YEr3O4Cl4 (No. 15) by ML-r2SCAN+rVV10 => electron band mass 1.19 mₑ
La2ThO4Te (No. 123) by ML-r2SCAN+rVV10 => electron band mass 1.54 mₑ
ZnSn2F6·6H2O (No. 2) by ML-r2SCAN+rVV10 => electron band mass 1.58 mₑ
RbHB2P2O9 (P21/c) by ML-r2SCAN => electron band mass 0.57 mₑ
Sr4Nb2O9 (No. 176) by ML-r2SCAN => electron band mass 2.72 mₑ
AgInSSe (No. 24) by ML-r2SCAN+rVV10 => electron band mass 0.111 mₑ
TmTaO4 (No. 15) by ML-r2SCAN => electron band mass 1.71 mₑ
IrBr2F (No. 194) by ML-r2SCAN+rVV10 => electron band mass 1.48 mₑ
CaBi2Si3O10 (No. 2) by ML-r2SCAN => electron band mass 1.43 mₑ
YCeH2S2 (No. 187) by ML-r2SCAN => electron band mass 1.04 mₑ
La4MnSe7 (No. 12) by ML-r2SCAN+rVV10 => electron band mass 0.51 mₑ
K3Co2NiRu3Cl18 (No. 186) by ML-r2SCAN+U+rVV10 => electron band mass 19.4 mₑ
C9H10N2S (No. 2) by ML-r2SCAN+rVV10 => electron band mass 4.6 mₑ
Cs2KSrZnH7 (No. 63) by ML-r2SCAN => electron band mass 0.66 mₑ
C4H7O4N7 (P-1) by ML-r2SCAN+rVV10 => electron band mass 9.4 mₑ
1:2 ordered perovskite Ca3MgNb2O9 by ML-r2SCAN => electron band mass 1.60 mₑ
YGa3(BO3)4 (R-3) by ML-r2SCAN+rVV10 => electron band mass 0.79 mₑ
LaO4 (No. 15) by ML-r2SCAN+rVV10 => electron band mass 5.0 mₑ
Zn2SiO4 (No. 62) by ML-HSE06 with spin-orbit coupling where it matters, over all directions => electron band mass 0.39 mₑ
ZnSiWO6 (No. 161) by ML-r2SCAN => electron band mass 1.61 mₑ
K2BaMo2O8 (No. 160) by ML-r2SCAN+rVV10 => electron band mass 4.3 mₑ
KLaAl3Te7 (No. 15) by ML-r2SCAN => electron band mass 2.17 mₑ
SrAlZnGaS5 (No. 12), carriers: electrons by ML-HSE06 with spin-orbit coupling where it matters, over all directions => electron band mass 0.41 mₑ
(OF2)(PF5) (Pmn21) by ML-r2SCAN+rVV10 => electron band mass 11.6 mₑ